Predictions of a model fitted to DFT for possibly hypothetical materials (not first-principles results)

rhombohedral H2 Pt3 (space group R-3c)
functional: ML-r2SCAN
B0: 223 GPa

Y4O (space group I4/mmm)
functional: ML-r2SCAN
B0: 57 GPa